| Compound | Symmetry | Case | Functional | Remark | Result |
|---|---|---|---|---|---|
| LaAs7 | P21/c | - | ML-DFT (r2SCAN) | - | heat of formation -0.45 eV/atom |
| InTaO4 | P2/c | tin-for-indium substitution (Sn_In) | ML-DD-RSH-CAM | further charges may be stable | (0/1+) thermodynamic transition level above the valence band edge 5.68 eV |
| P6/mmm YSi2(10-11)/I4/mmm Ba2HfS4(001) interface | - | - | ML-r²SCAN+rVV10 | this method failed a lab check | work of interfacial separation 0.68 J/m2 |
| (NdH4)2SO3·H2O | P21/c | - | ML-r²SCAN+rVV10 | - | electron effective mass m* 1.49 m_e |
| CdGa18P18S | R3 | - | ML-hybrid DFT (HSE06) | - | optical dielectric constant 8.8 |
| CoOs(NH3)6(OCN)6 | P-1 | - | ML-r²SCAN+rVV10 | - | modulus of rigidity (G) 8.5 GPa |
| BaCu15Ni6Au | P21/c | - | ML-r²SCAN+rVV10 | - | Drude plasma frequency 3.59 eV |
| In | Fm-3m | dilute Cu solute | ML-DFT (r2SCAN) | - | impurity solution energy relative to its pure element 0.72 eV |
| BaMoO4 | P21/c | potassium-for-barium substitution (K_Ba) | ML-r²SCAN with HSE06 band edges | further charges may be stable | (1−/0) thermodynamic transition level above the valence band edge 1.43 eV |
| Si3Pd4In7 | C2/m | (100) surface plane | ML-DFT (r2SCAN) | - | γ_surf 0.70 J/m2 |
| glassy 75.4Sc2O3-24.6GeO2 (mol%) | - | - | ML-r²SCAN+rVV10 | a learned potential made the glass | elastic modulus 130 GPa |
| RuPO | P21/c | oxygen vacancy (V_O) | ML-DD-RSH-CAM | further charges may be stable | (0/1+) thermodynamic transition level above the valence band edge 0.36 eV |
| Sr5Si4 | P41212 | (110) surface | ML-RPBE | - | RPBE adsorption energy of CH3 0.27 eV |
| CrPd4 | Pnnm | (100) surface plane | ML-DFT (r2SCAN) | - | γ_surf 1.73 J/m2 |
| Pd(001)/B-ended NbB2(0001) (aluminium diboride structure) stack | - | - | ML-r²SCAN+rVV10 | this method failed a lab check | work of separation (WoS) 4.29 J/m2 |
| interface between RhPb and Si(110) | - | - | ML-DFT (r2SCAN) | - | areal energy density of the interface -0.71 J/m2 |
| P42/mnm MgH2(101)/I41/amd NbBO4(110) | - | - | ML-r²SCAN+rVV10 with HSE06 band edges | - | valence band discontinuity ΔE_v (positive if higher in MgH2) 1.19 eV |
| Al3BC3 | P63/mmc | (11-23) surface plane, from the bulk band edges | ML-DFT (r2SCAN) | - | valence band maximum below the vacuum level 4.83 eV |
| Ba0.5Sr0.5TiO3/KTa0.5Sb0.5O3 on PrScO3(001) | - | - | an ML model of a dielectric-dependent hybrid + spin-orbit coupling | this method failed a lab check | valence band discontinuity ΔE_v (positive if higher in Ba0.5Sr0.5TiO3) 0.71 eV |
| Fm-3m NaBr(100)/Pnma La2TiO5(001) | - | - | ML-r²SCAN+rVV10 with HSE06 band edges | - | valence band discontinuity ΔE_v (positive if higher in NaBr) 0.04 eV |
| Mn2OAt2 | R-3m | - | ML-r²SCAN+rVV10 | - | heat of formation -0.99 eV/atom |
| V4CoC4 | I4/mmm | - | ML-DFT (r2SCAN) | - | modulus of rigidity (G) 168 GPa |
| glassy Te0.53Si0.47O1.333N0.444 | - | - | ML-r²SCAN+rVV10 | a learned potential made the glass | elastic modulus 67 GPa |
| amorphous SiO2/HfO2 gate stack with 75% Na–25% Sn oxide dipole layer | - | - | ML-DFT (r2SCAN) | a learned potential made the glass; this method failed a lab check; the HfO2 is largely crystalline | ΔV_T -1.262 V |